These calculated values have been blurred a little, so none is exact.

With approximate r2SCAN, the energy for As-site substitution in the seventh GaAs atomic plane with respect to the main interfacial site for Se substituting for As or P at the In0.5Ga0.5P/GaAs(001) interface (sheet concentration of 1.56×10¹⁴ atoms/cm²) is 0.17 eV.
The predicted metastable E(0/-) - E_VBM for the Ga-N pair (Ga_Zr–N_O) in monoclinic zirconium dioxide, using approximate r2SCAN, is about 1.41 eV.
For reference, the approximate HSE06 E_b (positive = bound) for Fermi energy at mid-gap for a vacancy of W next to a vacancy of W in 2H-WSe2 (P63/mmc) (remark: the host may rearrange around v_W–v_W(-1)) is 2.1 eV.
The entry for substitutional Se on Si site 1 (1 Ge and 3 Si neighbors) in layer 4 of the a-Ti0.33(Si,Ge)0.67/Si0.5Ge0.5 interface (sample 4) records the approximate HSE06 with spin–orbit coupling change in electron barrier height (ΔΦ_B,n) as about -0.59 eV.
In the approximate r2SCAN+rVV10 with HSE06 band edges description of Bi2Te3/MoSSe bilayer (remark: this method failed a lab check: barrier for holes), the band offset VBM(MoSSe) − VBM(Bi2Te3) is 0.00 eV.
If approximate r2SCAN is used for the AlAs/GaAs(001) heterostructure with an interfacial As atom replaced by N (sheet concentration of 1.56×10¹⁴ atoms/cm²), the resulting energy for As-site substitution in the second AlAs atomic layer with respect to the main interfacial site is 0.0 eV.
For the In0.25Ga0.75N/GaN(0001) heterostructure with an interfacial N atom replaced by Se (sheet concentration of 0.95×10¹⁴ atoms/cm²), the E_seg (relative to bulk In0.25Ga0.75N) at the approximate r2SCAN level of theory is -0.18 eV.
The approximate r2SCAN+rVV10 with HSE06 band edges result for the band offset CBM(ZrS2) − CBM(WSeTe) of ZrS2/WSeTe bilayer (remark: unreliable, as it has next to no gap) is -1.65 eV.
In the approximate r2SCAN with HSE06 band edges description of NbGe2 on InGaAs2(001) (remark: this method failed a lab check: a barrier's change between two contacts on one III–V crystal; this method failed a lab check: a barrier's change between two nitrides or other such compounds on Si or Ge), the barrier height Φ_Bn is about -0.2 eV.
Here the change in electron barrier height (ΔΦ_B,n) for sample 4 of the contact of amorphous Ni0.50Si0.50 on silicon with Si replaced by S at plane 2, site 2 (4 Si neighbours) is given by approximate r2SCAN (VASP, unrelaxed) as about -0.7 eV.
For reference, the approximate PBE0 E_b (positive = bound) for C_Al²⁺ + Mg_Al⁰ -> (C_Al–Mg_Al)²⁺ for the C-Mg pair (C_Al–Mg_Al) in corundum (aluminum oxide) is about 1.24 eV.
For reference, the approximate HSE06 E_CBM - E(+/0) for Mg on Sc's site in cubic Sc2O3 (Ia-3) (remark: the host may rearrange around Mg_Sc(+1)) is about 4.88 eV.
The approximate HSE06 data give the E_b (positive = bound) for neutral defects for the Hf-vacancy pair (Hf_Ge–V_Ge) in hexagonal germania (remark: v_Ge can rearrange into a lower defect) as about 2.06 eV.
Applied to the Ba-C pair (Ba_Hf–C_O) in m-hafnia, approximate HSE06 gives the metastable E_CBM - E(2+/+) as 2.2 eV.
With exchange and correlation described by approximate r2SCAN+rVV10 with HSE06 band edges, the band offset CBM(LaOCl) − CBM(SnO2) for LaOCl (001) on SnO2 (110) is about 2.85 eV.
Applied to SnSe2/MoSe2 bilayer (remark: this method failed a lab check: barrier for holes), approximate r2SCAN+rVV10 with HSE06 band edges gives the band offset VBM(MoSe2) − VBM(SnSe2) as 1.00 eV.
If you need the W_sep for LaRh2 (100) covered by Mn2Au (001), approximate r2SCAN+rVV10 gives 3.19 J m⁻².
